Machine-learning estimates, not calculations

Formula  Space group  System  Functional  Remark  Result
monoclinic hafnium oxide  No. 14  pair made of Mn in an interstitial position and a Sn-on-Hf substitution  ML-estimated HSE06  -  pair binding energy (isolated defects minus complex) for Sn_{Hf}⁰ + Mn_{i}⁴⁺ ⇌ (Sn_{Hf}-Mn_{i})⁴⁺ 0.24 eV
4H-silicon carbide  -  pair made of a Sn-on-C substitution and a Mg-on-C substitution  surrogate HSE06  shallow levels aren't counted  ε(0/-) − E_v 2.07 eV
θ-alumina  -  interstitial Mo diffusion, q=+6  ML-r2SCAN  -  migration barrier 2.61 eV
beta-gallium oxide  No. 12  pair made of a Sc-on-Ga substitution and a Nb-on-Ga substitution  ML-estimated HSE06  -  pair binding energy (isolated defects minus complex) for Fermi level at the host's own trapped hole's level 0.14 eV
wurtzite AlN  P63mc  Hf on Al's site next to interstitial Co  ML-estimated HSE06  shallow levels aren't counted  ε(+/0) − E_v 4.37 eV